ML estimates for real and hypothetical materials (not calculations)

We ran an ML model of a learned potential on LaSiON glass (27.1 at.% La, 14.6 at.% Si, 35 at.% O and 23.3 at.% N) and found that its volumetric mass density is 5.36 g/cm^3. We ran an ML model of a dielectric-dependent hybrid + spin-orbit coupling on the KTa0.25Sb0.75O3/AgNbO3 heterojunction grown on SrTiO3(001) (remark: this method failed a lab check) and found that its valence band discontinuity ΔE_v (positive if higher in KTa0.25Sb0.75O3) is -1.50 eV. We ran ML-r2SCAN on W2Mo9Ta3 in C2/m, monoclinic and found that its ħω_p is 6.37 eV. We ran ML-r2SCAN+rVV10 on the CuPd (110)/HfO2 (001) (tetragonal zirconia type) interface (remark: this method failed a lab check) and found that its reversible work per unit area to separate the interface into two free surfaces is 1.19 J/m2. When a Sc5KS8(10-2) slab in C2/m, monoclinic is calculated with ML-r2SCAN, the γ_surf is 0.48 J/m2. When a neutral Ce vacancy in CeLi2Ti3 in P6/mmm (Ce-rich) is calculated with ML-r2SCAN, the formation enthalpy is 2.34 eV. We ran ML-r2SCAN on a learned potential's paths on N migration by the interstitial mechanism in Y3HfN4 in R-3m (path: the easiest) and found that its activation barrier for hopping is 1.39 eV. When Al7Cu2YLa2 in R-3m, rhombohedral is calculated with ML-r2SCAN, quasi-harmonic to first order, the average linear CTE at room temperature (r2SCAN) is 12.5 ×10⁻⁶ K⁻¹. When zirconium hafnium lanthanum oxide glass (Zr0.42Hf0.38La0.2O1.9) is calculated with ML-r2SCAN+rVV10 (remark: a learned potential made the glass), the modulus of elasticity in tension is 125 GPa. When crystalline Ag3Re on amorphous Al2O3 with 7 O/nm² between them is calculated with ML-r2SCAN (remark: a learned potential made the glass), the unrelaxed W_ad is 2.17 J/m2. We ran ML-r2SCAN+rVV10 on a film of AuCu3-type TmIn3 (100) on cubic ScNiSb (110) (remark: this method failed a lab check) and found that its work per unit area to separate the interface into two free surfaces is 1.86 J/m2. When I4/mmm KrF2(112) on Fm-3m PbSe(100) is calculated with ML-r2SCAN+rVV10 with HSE06 band edges, the valence band discontinuity ΔE_v (positive if higher in KrF2) is -3.44 eV.